Task: estimate the ML-r2SCAN+rVV10 result for K3NaTl2O3 [P-6].
Answer: predicted band gap 1.57 eV